Th2AsI2 (space group R-3m, #166), (0001) surface by ML-r2SCAN+rVV10 → vacuum work function 3.7 eV
β-Ga2O3–β-Al1.5Ga0.5O3 heterointerface, coherently strained to (010)-oriented β-Al1.5In0.25Ga0.25O3 by an ML model of a dielectric-dependent hybrid+SOC (remark: this method failed a lab check) → valence band step from β-Al1.5Ga0.5O3 to β-Ga2O3 0.1 eV
a-(SiO2)0.635(MgO)0.323(Al2O3)0.042 by an ML model of a learned potential → volumetric mass density 2.5 g/cm³
Ag2CaGeS4 (space group I222, #23) by ML-r2SCAN → valence-band hole effective mass 0.4 m0
Bi2CaS4 (space group R-3m, #166) by ML-r2SCAN, without spin-orbit coupling, over all directions → average electron effective mass 0.4 m0
tetragonal Mo5Si3(100) contact to tetragonal ZrO2(001) by ML-r2SCAN+rVV10 with HSE06 band edges (remark: this method failed a lab check) → n-type Schottky barrier height 1.2 eV
Ba0.5Sr0.5Hf0.5Sn0.5O3–LaIn0.25Sc0.75O3 heterointerface, coherently strained to (001)-oriented BiGaO3 by an ML model of a dielectric-dependent hybrid+SOC (remark: this method failed a lab check) → conduction band step from Ba0.5Sr0.5Hf0.5Sn0.5O3 to LaIn0.25Sc0.75O3 0.3 eV
AuAl2(111)/1L-antimonene by ML-r2SCAN+rVV10 with HSE06 band edges (remark: this method failed a lab check) → n-type Schottky barrier height 0.7 eV